# Estimates from a network trained on simulations for materials that may not exist

In₀.₆₈₇₅Ga₀.₃₁₂₅As₀.₆₂₅P₀.₃₇₅/Ge interface, pseudomorphic on Cd₀.₁₂₅Mg₀.₈₇₅S₀.₉₃₇₅Se₀.₀₆₂₅(001)
functional: ML-HSE06 + SOC
remark: this method failed a lab check
conduction band offset of Ge with respect to In₀.₆₈₇₅Ga₀.₃₁₂₅As₀.₆₂₅P₀.₃₇₅: 0.28 eV

orthorhombic barium copper tin selenide (BaCu₂SnSe₄) (space group I222)
functional: ML-r²SCAN+U+rVV10
remark: without LO-TO splitting
highest optical phonon frequency at Γ: 250 cm-1

cubic calcium nickel molybdenum oxide (Ca₂NiMoO₆) (space group Fm3̄m)
functional: ML-PBEsol+U
optical dielectric constant: 5.80

triclinic Ni₃SbTeP₄S₃ (space group P1̄)
functional: ML-r²SCAN+rVV10
B_0: 80 GPa

tetragonal Cu₂BaSiTe₄ (space group I4̄2m), v_Te defect
functional: ML-r²SCAN+rVV10 with HSE06 band edges
remark: further charges may be stable
(-/0) charge transition level above the VBM: 0.92 eV

InP0.6875Sb0.3125/MgS0.125Se0.3125Te0.5625 on InAs(110)
functional: ML-HSE06 + SOC
remark: this method failed a lab check
valence band offset of InP₀.₆₈₇₅Sb₀.₃₁₂₅ with respect to MgS₀.₁₂₅Se₀.₃₁₂₅Te₀.₅₆₂₅: 1.15 eV

monoclinic V-Au-Ga compound VAuGa₂ (space group C2), (1 0 0) face
functional: ML-r²SCAN
surface formation energy: 1.13 J m-2

Tl(0001) on top of CaZrO₃(001) (orthorhombic perovskite type)
functional: ML-r²SCAN+rVV10
remark: this method failed a lab check
ideal work of separation (W_sep): 0.55 J m-2

Pd₃Rh on an a-SiO₂ substrate
functional: ML-r²SCAN
remark: a learned potential made the glass
ideal work of separation with unrelaxed surfaces: 0.48 J m-2

37Ta₂O₅-63MgO glass (mol%)
functional: ML-r²SCAN+rVV10
remark: a learned potential made the glass
Young's modulus: 109 GPa

rhombohedral La-Ga-Cu-Bi compound La₃Ga₁₂Cu₂Bi₄ (space group R3m)
functional: ML-r²SCAN
rigidity modulus: 25.9 GPa

Cu₃Au(111) on top of V-ended V₂AlC(0001) (211 MAX type)
functional: ML-r²SCAN+rVV10
remark: this method failed a lab check
ideal work of separation (W_sep): 4.16 J m-2

Li3BS3 (space group Pnma), P on S's site, in the growth that favours it most
functional: ML-r²SCAN with HSE06 band edges
remark: further charges may be stable
formation energy for E_F in the middle of the band gap: 2.59 eV

PdIrSeO6 (space group P-31c), neutral Se vacancy, Se-rich
functional: ML-r²SCAN
defect formation enthalpy ΔH_f: 3.18 eV

Cr(110) on top of B-ended MgB₂(101̄4) (aluminium diboride type)
functional: ML-r²SCAN+rVV10
remark: this method failed a lab check
ideal work of separation (W_sep): 3.32 J m-2

Yb2NiRuO6 (space group C2/m)
functional: ML-r²SCAN+U
estimated band-gap energy: 0.00 eV

tetragonal Ta-Nb-Zn compound Ta₂NbZn (space group P4/mmm), (0 0 1) face
functional: ML-r²SCAN
work function φ: 4.20 eV

La6CO2Ta2 (space group C2/m)
functional: ML-HSE06
estimated band-gap energy: 0.00 eV

orthorhombic NdBiOS₂ (space group Pmn2₁), (0 1 0) face
functional: ML-r²SCAN+D4
remark: 4f levels left out
ionization potential: 5.47 eV

monoclinic Li₄Cu₆Sn₃Pd₃Rh₆ (space group P2/m)
functional: ML-r²SCAN
rigidity modulus: 57 GPa

monoclinic AgGaTeSe (space group Cc), As_Te defect
functional: ML-HSE06
remark: further charges may be stable
(-/0) charge transition level above the VBM: 0.27 eV

monoclinic CdSiAsP (space group Cc), C_As defect
functional: ML-HSE06
remark: further charges may be stable
(-/0) charge transition level above the VBM: 0.01 eV

Cu₂ZnSiS₄(010)/BaAgSb(0001)
functional: ML-r²SCAN+rVV10 with HSE06 band edges
valence band offset of Cu₂ZnSiS₄ with respect to BaAgSb: -2.78 eV

hexagonal barium niobium sulfide (BaNbS₃) (space group P6₃/mmc), (112̄0) face
functional: ML-r²SCAN
work function φ: 4.28 eV

triclinic Li₁₄V₂₁CuNi₄O₄₀ (space group P1̄), (0 1 0) face
functional: ML-RPBE
RPBE-calculated oxygen adsorption energy ΔE_O*: -0.22 eV

Al2Si7Te9Se4 (space group I-42d)
functional: ML-r²SCAN+rVV10
estimated band-gap energy: 1.63 eV

Si₁₃C₆₂N₂₅ glass (3.079 g/cc)
functional: ML-r²SCAN+rVV10
remark: a learned potential made the glass
Young's modulus: 429 GPa

triclinic Ni-Pd-Cu compound Ni₄PdCu₇ (space group P1̄)
functional: ML-r²SCAN
unscreened plasma frequency: 4.65 eV

HfRu/Si(100) metal-semiconductor junction, with interfacial Pd
functional: ML-r²SCAN
γ_int: 0.73 J m-2

amorphous SiO2/HfO2 with an oxide layer of 75% Be and 25% Mo
functional: ML-r²SCAN
remark: a learned potential made the glass; this method failed a lab check; the HfO2 is largely crystalline
change in threshold voltage: 0.077 V

amorphous Si85La7Sr5Ti3 oxide
functional: ML-r²SCAN
remark: a learned potential made the glass
estimated E_g including tail states: 3.85 eV

LiCa3FeO6 (space group R-3c)
functional: ML-r²SCAN+U
heat of formation: -2.54 eV per atom